Rough figures, taken from calculations and perturbed at random

- corundum (Al2O3), substitutional Zn on the Al site with the Ge_Al substitutional defect as its nearest neighbour: approximate HSE06 (remark: some electrons of Ge_Al–Zn_Al(-4) may be the host's own; Ge_Al–Zn_Al(-4) may not be converged; some electrons of Ge_Al(-3) may be the host's own) fixed-charge binding energy (q = -4) -1.16 eV
- 2H-AlN, C occupying one N site and C occupying one N site side by side: approximate HSE06 energy lowering upon pairing, C_N(+1) + C_N(+1) → C_N–C_N(+2) 1.81 eV
- β-Ga2O3, Al on the Ga site next to Fe replacing a Ga atom: approximate HSE06 energy released by the reaction Al_Ga(0) + Fe_Ga(0) → Al_Ga–Fe_Ga(0) 0.03 eV
- HfZrO4 (Pc), Al_Hf substitution next to a Mg atom occupying a Hf site, an ordered alloy: approximate HSE06 (remark: the host may rearrange around Al_Hf–Mg_Hf(+1); a lower state of Al_Hf–Mg_Hf(+1) may be missing; the host may rearrange around Mg_Hf(+1); a lower state of Mg_Hf(+1) may be missing) pair binding energy at total charge +1 1.42 eV
- bulk hexagonal BN, B substituting for N paired with substitutional Be on the B site at nearest-neighbour distance: approximate HSE06 binding energy for all-neutral constituents 2.27 eV
- monoclinic HfO2 (P21/c), extra, interstitial N atom beside Sn at a Hf site: approximate HSE06 (remark: Sn_Hf–N_i(+5) may not be converged; N_i can rearrange into a lower defect) energy lowering upon pairing, Sn_Hf(+1) + N_i(+3) + h⁺ → Sn_Hf–N_i(+5) 0.64 eV
- orthorhombic Si2N2O, nearest-neighbor pair of a V_N vacancy and O on the N site: approximate HSE06 (remark: v_N can rearrange into a lower defect) binding energy of the pair in charge state -2 0.34 eV
- 4H-silicon carbide, defect pair of a vanadium-for-Si substitution and a Cl-for-C substitution: approximate HSE E$_{b}$ (Cl$_{C}$ (q = +3) + vanadium$_{Si}$ (q = 0) -> (Cl$_{C}$-vanadium$_{Si}$) (q = +3), positive means attraction) 0.5 eV
- monoclinic ZrO2, first-neighbour pair formed by C at a site normally held by O and the C_O substitutional defect: approximate HSE06 (remark: a level of C_O–C_O may be missing) stabilization energy of the pair in C_O(-2) + C_O(+2) → C_O–C_O(0) 4.72 eV
- alpha-quartz SiO2, nearest-neighbour pair of a vacant Si site and As on the Si sublattice: approximate HSE06 (remark: As_Si–v_Si(+1) may not be converged) binding energy (positive if they attract) (Fermi level at the valence band's top) 0.83 eV
- diamond cubic Si, complex of N at a Si site and a vacant Si site: approximate HSE06 association energy for N_Si(0) + v_Si(0) → N_Si–v_Si(0) 2.42 eV
- CuAu-type InGaAs2, beryllium on the gallium site paired with substitutional silicon on the gallium sublattice, an ordered alloy: approximate HSE06 (remark: Be_Ga–Si_Ga(0) can rearrange into a lower defect) E_B (neutral) 0.29 eV